Estimates, from a fitted model

# ML-estimated highest phonon frequency [cm⁻¹]; ML-estimated Young's modulus [GPa]; ML-estimated incompressibility [GPa]; ML-estimated thermal conductivity κ [W/(m K)]; ML-estimated Debye θ [K]
NiO₆Zn₅ is 587 130 154 9 432
Mg₂As₁.₅P₀.₅O₇ is 1124 140 107 3.6 559
FHO₃PtSr is 1946 80 80 2.1 289
IInO is 573 44 32.6 2.8 177
NaTm4InS8 is 351 73 69 1.6 254
Mn₀.₈₃Fe₀.₁₇CO₃ is 1469 110 111 3.7 505
AlFO₃Se (space group P2₁/c) is 901 100 52 3.0 447
Ca₂O₆SSr is 1084 100 86 2.0 443
LiPd₀.₈Mg₀.₂F₃ is 589 75 64 2.3 373
Ge₂Mg₃O₁₈Pb₂W₃ is 962 130 99 1.7 373
CsAgCu2 is 234 34 29.1 31 149
Nb₂O₉Sr₃Zn is 823 160 146 2.1 401
Cs₂I₆Mo is 210 15 11.8 0.56 98.4
HO₅ReTl₄ is 1439 23 20.9 0.9 127
Sc3Co6Sb3BeO19 is 775 210 185 4.0 554
As₃MgScSi is 416 90 66 3.5 321
Ag₂Al₂Sr is 278 69 62 41 250
O₂PtSr₂ is 537 120 101 3.9 304
Tl5OsF9 is 496 29 30.7 0.60 147
LaNi2Ga2 is 229 76 91 15 228
AgAlBr₄ (space group Pnma) is 404 14 12.3 0.37 121
F₆K₂W is 613 39 30.3 2.0 257
Ba₃O₉V₂Zn is 862 110 93 1.9 355
BaCu₄Fe₂Nb₄O₁₈ is 819 160 141 2.1 447